Predictions of a model fitted to DFT for possibly hypothetical materials

Sn₆LaSr in R-3m, #166
functional: ML-r2SCAN, quasi-harmonic to first order
direction-averaged linear expansion coefficient αL(300 K) computed with the r2SCAN functional: 20.0 ppm/°C

IrFeSc₄ in C2/c, #15
functional: ML-r2SCAN, quasi-harmonic to first order
direction-averaged linear expansion coefficient αL(300 K) computed with the r2SCAN functional: 10.3 ppm/°C

YMoN₂O₆ in R-3, #148
functional: ML-r2SCAN, quasi-harmonic to first order
direction-averaged linear expansion coefficient αL(300 K) computed with the r2SCAN functional: 4.9 ppm/°C

W₆OBr₃Cl₇ in R32, #155
functional: ML-r2SCAN, quasi-harmonic to first order
direction-averaged linear expansion coefficient αL(300 K) computed with the r2SCAN functional: 18.8 ppm/°C

In₂TeSe₆ in P2₁/m, #11
functional: ML-r2SCAN, quasi-harmonic to first order
direction-averaged linear expansion coefficient αL(300 K) computed with the r2SCAN functional: 16.3 ppm/°C

HfSi (hafnium monosilicide) in Pnma, #62
functional: ML-r2SCAN, quasi-harmonic to first order
direction-averaged linear expansion coefficient αL(300 K) computed with the r2SCAN functional: 7.3 ppm/°C

NbZrHf₂Sb₂ in Immm, #71
functional: ML-r2SCAN, quasi-harmonic to first order
direction-averaged linear expansion coefficient αL(300 K) computed with the r2SCAN functional: 7.7 ppm/°C

LaY4Mn6Fe3Ge9 in Pmc21
functional: ML-r2SCAN, quasi-harmonic to first order
direction-averaged linear expansion coefficient αL(300 K) computed with the r2SCAN functional: 12.8 ppm/°C

TaLiSe₂ in P6₃/mmc, #194
functional: ML-r2SCAN+rVV10, quasi-harmonic to first order
direction-averaged linear expansion coefficient αL(300 K) computed with the r2SCAN functional: 13.2 ppm/°C

AlZr₂N in Cmcm, #63
functional: ML-r2SCAN, quasi-harmonic to first order
direction-averaged linear expansion coefficient αL(300 K) computed with the r2SCAN functional: 7.4 ppm/°C

LaCaLiP in C2/m, #12
functional: ML-r2SCAN
average linear thermal expansion coefficient at 300 K: 16.5 ppm/°C

PtPdIr₁₄ in P-4, #81
functional: ML-r2SCAN, quasi-harmonic to first order
direction-averaged linear expansion coefficient αL(300 K) computed with the r2SCAN functional: 6.6 ppm/°C

Pt₃Ni₄Ga₃Al₂Nb₁₀ in Pca2₁, #29
functional: ML-r2SCAN
average linear thermal expansion coefficient at 300 K: 7.8 ppm/°C

Pd₄As₃ in Pnma, #62
functional: ML-r2SCAN, quasi-harmonic to first order
direction-averaged linear expansion coefficient αL(300 K) computed with the r2SCAN functional: 12.6 ppm/°C

Sc₄YCa₄Sb₇ in Pm, #6
functional: ML-r2SCAN+rVV10
average linear thermal expansion coefficient at 300 K: 11.9 ppm/°C

SnY in Cmcm, #63
functional: ML-r2SCAN
average linear thermal expansion coefficient at 300 K: 11.5 ppm/°C